Machine-learned estimates follow: all values approximate what the named method would give, and none is a calculation or measurement. Some random noise has been added.

According to ML-predicted DFT (r2SCAN), the segregation energy (final minus initial energy as the dopant leaves the semiconductor interior for the best interface site) for the Mo_i defect in the interfacial region of TiB2/Si(111) (remark: an idealized interface) equals about -2.1 eV.
Applied to In on a host lattice site in the interfacial region of YGe/Si(110) (remark: an idealized interface), ML-predicted DFT (r2SCAN) gives the best-site segregation energy as -1.6 eV.
Modelling Ge on the Si sublattice at the boundary between Si(110) and a film of ScAl3 (remark: an idealized interface) with ML-predicted DFT (r2SCAN), one finds that the bulk-to-interface transfer energy (dopant energy at the best interface site minus that in the semiconductor) is -0.22 eV.
For an extra Cr atom between lattice sites where YPd3 meets Ge(001) (remark: an idealized interface), the ML-predicted DFT (r2SCAN) segregation energy (final minus initial energy as the dopant leaves the semiconductor interior for the best interface site) is about -1.45 eV.
Note that the ML-predicted DFT (r2SCAN) segregation energy (best interface site versus semiconductor bulk, negative values favour pile-up) for the ErBi/Si(110) interface with an interstitial Pt atom (remark: an idealized interface) is -2.7 eV.
The segregation energy per dopant atom obtained with ML-predicted DFT (r2SCAN) for a single Mg atom replacing Si at the buried interface of Ga-covered Si(111) (remark: an idealized interface) is -1.4 eV.
In ML-predicted DFT (r2SCAN), the segregation energy (negative when the best interface site is more stable than a site inside the semiconductor) associated with MoN on Si(001) with a single Ni interstitial at the interface (remark: an idealized interface) is -0.5 eV.
As for C occupying one Si site at the interface that Si(001) forms with Ta2Si (remark: an idealized interface), the dopant segregation energy (positive if the dopant prefers the semiconductor interior to every interface site) with ML-predicted DFT (r2SCAN) comes out at -0.4 eV.
[ML-predicted DFT (r2SCAN)] The bulk-to-interface transfer energy (dopant energy at the best interface site minus that in the semiconductor) for one Ta atom in an interstitial position at the plane of contact between Gd3Si5 (AlB2 type with ordered vacancies) and Si(110) (remark: an idealized interface) is about -3.44 eV.
The ML-predicted DFT (r2SCAN) data give the segregation energy (energy change on moving the dopant from inside the semiconductor to its most stable interface site) for Nb at an interstitial site at the SiGe(001) face beneath a layer of Os (remark: an idealized interface) as about -2.0 eV.
